- LaAl0.5Sc0.5O3/silver tantalate on a (001) LaScO3 substrate: an ML model of a dielectric-dependent hybrid + spin-orbit coupling (remark: this method failed a lab check) valence band discontinuity ΔE_v (positive if higher in LaAl0.5Sc0.5O3) -0.66 eV
- β-Al1.5In0.5O3/β-In0.25Ga1.75O3 on a (001) β-Al1.25In0.5Ga0.25O3 substrate: an ML model of a dielectric-dependent hybrid + spin-orbit coupling (remark: this method failed a lab check) valence band discontinuity ΔE_v (positive if higher in β-Al1.5In0.5O3) -0.29 eV
- lanthanum scandate/Sr0.5Pb0.5HfO3 on a (001) LaInO3 substrate: an ML model of a dielectric-dependent hybrid + spin-orbit coupling (remark: this method failed a lab check) valence band discontinuity ΔE_v (positive if higher in LaScO3) -0.71 eV
- sodium antimonate/PbHf0.75Ti0.25O3 on a (001) KTa0.25Nb0.75O3 substrate: an ML model of a dielectric-dependent hybrid + spin-orbit coupling (remark: this method failed a lab check) valence band discontinuity ΔE_v (positive if higher in NaSbO3) -1.53 eV
- KTa0.25Sb0.75O3/BiGaO3 on a (001) Sr0.5Ca0.5TiO3 substrate: an ML model of a dielectric-dependent hybrid + spin-orbit coupling (remark: this method failed a lab check) valence band discontinuity ΔE_v (positive if higher in KTa0.25Sb0.75O3) -1.75 eV
- lead metagermanate/strontium stannate on a (001) CaZr0.25Hf0.75O3 substrate: an ML model of a dielectric-dependent hybrid + spin-orbit coupling (remark: this method failed a lab check) valence band discontinuity ΔE_v (positive if higher in PbGeO3) 1.51 eV
- β-Al1.25Ga0.75O3/β-Al0.75Ga1.25O3 on a (010) β-Ga2O3 substrate: an ML model of a dielectric-dependent hybrid + spin-orbit coupling (remark: this method failed a lab check) valence band discontinuity ΔE_v (positive if higher in β-Al1.25Ga0.75O3) -0.08 eV
- β-Sc2O3/β-Al0.5Ga1.5O3 on a (001) β-Al0.25Ga1.75O3 substrate: an ML model of a dielectric-dependent hybrid + spin-orbit coupling (remark: this method failed a lab check) valence band discontinuity ΔE_v (positive if higher in β-Sc2O3) 0.00 eV
- silver niobate/K0.5Ag0.5TaO3 on a (001) SrTiO3 substrate: an ML model of a dielectric-dependent hybrid + spin-orbit coupling (remark: this method failed a lab check) valence band discontinuity ΔE_v (positive if higher in AgNbO3) 0.62 eV
- barium titanate/Ba0.5Ca0.5Sn0.25Ge0.75O3 on a (001) CaZr0.75Ti0.25O3 substrate: an ML model of a dielectric-dependent hybrid + spin-orbit coupling (remark: this method failed a lab check) valence band discontinuity ΔE_v (positive if higher in BaTiO3) 0.51 eV
- β-Al0.5In0.25Ga1.25O3/β-AlIn0.5Ga0.5O3 on a (010) β-Ga2O3 substrate: an ML model of a dielectric-dependent hybrid + spin-orbit coupling (remark: this method failed a lab check) valence band discontinuity ΔE_v (positive if higher in β-Al0.5In0.25Ga1.25O3) 0.14 eV
- β-Al0.5In0.25Ga1.25O3/β-AlGaO3 on β-Al0.25Ga1.75O3(001): an ML model of a dielectric-dependent hybrid + spin-orbit coupling (remark: this method failed a lab check) valence band discontinuity ΔE_v (positive if higher in β-Al0.5In0.25Ga1.25O3) 0.19 eV
- LaLuO3/AgNbO3 on SrZr0.5Hf0.5O3(001): an ML model of a dielectric-dependent hybrid + spin-orbit coupling (remark: this method failed a lab check) valence band discontinuity ΔE_v (positive if higher in LaLuO3) -0.48 eV
- β-AlGaO3/β-Al1.5In0.5O3 on a (001) β-Al1.25In0.5Ga0.25O3 substrate: an ML model of a dielectric-dependent hybrid + spin-orbit coupling (remark: this method failed a lab check) valence band discontinuity ΔE_v (positive if higher in β-AlGaO3) 0.18 eV
- K0.5Na0.5TaO3/K0.5Ag0.5SbO3 on a (001) PbHfO3 substrate: an ML model of a dielectric-dependent hybrid + spin-orbit coupling (remark: this method failed a lab check) valence band discontinuity ΔE_v (positive if higher in K0.5Na0.5TaO3) -0.38 eV
- potassium tantalate/Ca0.5Pb0.5SnO3 on a (001) Ba0.5Pb0.5Zr0.5Ti0.5O3 substrate: an ML model of a dielectric-dependent hybrid + spin-orbit coupling (remark: this method failed a lab check) valence band discontinuity ΔE_v (positive if higher in KTaO3) -0.52 eV
- β-AlIn0.25Ga0.75O3/β-Ga2O3 on a (001) β-Al1.5In0.25Ga0.25O3 substrate: an ML model of a dielectric-dependent hybrid + spin-orbit coupling (remark: this method failed a lab check) valence band discontinuity ΔE_v (positive if higher in β-AlIn0.25Ga0.75O3) -0.10 eV
- β-Al0.5In0.25Ga1.25O3/β-AlIn0.25Ga0.75O3 on a (−201) β-Al0.75Ga1.25O3 substrate: an ML model of a dielectric-dependent hybrid + spin-orbit coupling (remark: this method failed a lab check) valence band discontinuity ΔE_v (positive if higher in β-Al0.5In0.25Ga1.25O3) 0.21 eV
- La0.5Bi0.5Al0.75Sc0.25O3/yttrium indium oxide on a (001) NdGaO3 substrate: an ML model of a dielectric-dependent hybrid + spin-orbit coupling (remark: this method failed a lab check) valence band discontinuity ΔE_v (positive if higher in La0.5Bi0.5Al0.75Sc0.25O3) 0.12 eV
- Sr0.5Pb0.5SnO3/KTa0.5Nb0.5O3 on PrScO3(001): an ML model of a dielectric-dependent hybrid + spin-orbit coupling (remark: this method failed a lab check) valence band discontinuity ΔE_v (positive if higher in Sr0.5Pb0.5SnO3) 0.43 eV
- β-Al0.5In0.5GaO3/β-Al1.5Ga0.5O3 on a (010) β-Al0.75Ga1.25O3 substrate: an ML model of a dielectric-dependent hybrid + spin-orbit coupling (remark: this method failed a lab check) valence band discontinuity ΔE_v (positive if higher in β-Al0.5In0.5GaO3) 0.43 eV
- potassium tantalate/silver tantalate on a (001) LaGaO3 substrate: an ML model of a dielectric-dependent hybrid + spin-orbit coupling (remark: this method failed a lab check) valence band discontinuity ΔE_v (positive if higher in KTaO3) -0.84 eV
- K0.5Ag0.5NbO3/lead titanate on a (001) NdScO3 substrate: an ML model of a dielectric-dependent hybrid + spin-orbit coupling (remark: this method failed a lab check) valence band discontinuity ΔE_v (positive if higher in K0.5Ag0.5NbO3) -0.70 eV
- PbHf0.5Ge0.5O3/yttrium scandate on a (001) KTa0.75Sb0.25O3 substrate: an ML model of a dielectric-dependent hybrid + spin-orbit coupling (remark: this method failed a lab check) valence band discontinuity ΔE_v (positive if higher in PbHf0.5Ge0.5O3) 0.65 eV